Rough figures, taken from calculations and perturbed at random.

Density functional theory with approximate hybrid DFT (HSE06) puts the trap depth Ec − Et (-/2-) for a Zn substitutional on Al complexed with a C substitutional on Al in α-Al₂O₃ (R-3c, rhombohedral) at 2.7 eV.
In the approximate hybrid DFT (HSE06) description of an O-on-N antisite defect complexed with a N-on-O antisite defect in N₂OSi₂ (Cmc2₁, orthorhombic), the trap depth Ec − Et (0/2-) is 1.7 eV.
The short answer is that the approximate hybrid DFT (HSE06) trap depth Ec − Et (2+/0) for a Hf substitutional on La complexed with a Ge substitutional on La in hexagonal La₂O₃ (P-3m1, trigonal) (remark: the host may rearrange around Ge_La–Hf_La(0)) is 1.43 eV.
The approximate hybrid DFT (HSE06) functional places the trap depth Ec − Et (2+/+) for an interstitial F atom complexed with a Si substitutional on Zr in baddeleyite (O₂Zr) (remark: Si_Zr–F_i(+1) can rearrange into a lower defect; Si_Zr–F_i can rearrange into a lower defect; the host may rearrange around Si_Zr–F_i(+1); the host may rearrange around Si_Zr–F_i(+2)) at 4.59 eV.
For the trap depth Ec − Et (+/2-) of N on O's site next to a vacancy of Zn in wurtzite ZnO (P63mc) (remark: N_O–v_Zn can rearrange into a lower defect), approximate hybrid DFT (HSE06) yields 1.00 eV.
For O on N's site next to a vacancy of N in wurtzite GaN (P63mc), the approximate hybrid DFT (HSE06) trap depth Ec − Et (4+/2+) is 3.17 eV.
The short answer is that the approximate hybrid DFT (HSE06) trap depth Ec − Et (0/-) for Mg on Ga's site next to interstitial F in wurtzite GaN (P63mc) (remark: Mg_Ga–F_i can rearrange into a lower defect) is about 1.76 eV.
The entry for In on Ga's site next to O on As's site in zinc-blende GaAs (F-43m) records the approximate hybrid DFT (HSE06) trap depth Ec − Et (+/-) as about 0.17 eV.
For a Sr substitutional on Hf complexed with a Nb substitutional on Hf in monoclinic HfO₂, we find the approximate hybrid DFT (HSE06) trap depth Ec − Et (-/2-) to be 1.3 eV.
Approximate hybrid DFT (HSE06) trap depth Ec − Et (-/2-) for a S monovacancy complexed with a Ta substitutional on Mo in 2H-MoS₂: about -0.2 eV.
For an interstitial H atom complexed with a Mg substitutional on Al in rhombohedral AlLaO₃, the trap depth Ec − Et (2+/+) expected from approximate hybrid DFT (HSE06) is 4.92 eV.
Approximate hybrid DFT (HSE06) | a N monovacancy complexed with a Fe substitutional on Ga in wurtzite GaN (P6₃mc, hexagonal) | trap depth Ec − Et (2+/+) | 2.76 eV
The approximate hybrid DFT (HSE06) result for the trap depth Ec − Et (3+/+) of an interstitial H atom complexed with an O substitutional on C in 3C-CSi (F-43m, cubic) is about 1.94 eV.
Result for Pt on a lattice site complexed with Bi on a lattice site in diamond cubic Si (Fd-3m, cubic) (remark: Bi_Si–Pt_Si(-1) has rearranged away from the named sites), approximate hybrid DFT (HSE06) level, trap depth Ec − Et (0/-): about 0.41 eV.
Density functional theory with approximate hybrid DFT (HSE06) puts the trap depth Ec − Et (-/3-) for N on a lattice site complexed with B on a lattice site in alpha-Ge at -0.11 eV.
For Ti on Si's site next to interstitial C in 4H-SiC (P63mc), the trap depth Ec − Et (0/-) at the approximate hybrid DFT (HSE06) level of theory is about 0.96 eV.
Turning to a Si monovacancy complexed with a C substitutional on Si in zinc-blende Si₀.₅Ge₀.₅ (F-43m, cubic, modeled as an ordered alloy) (remark: C_Si–v_Si(-2) can rearrange into a lower defect; C_Si–v_Si can rearrange into a lower defect), the approximate hybrid DFT (HSE06) trap depth Ec − Et (-/2-) amounts to about 1.0 eV.
At the approximate hybrid DFT (HSE06) level, the trap depth Ec − Et (-/2-) for a F substitutional on S complexed with a C substitutional on S in 2H-MoS₂ (P6₃/mmc, hexagonal) is -0.06 eV.
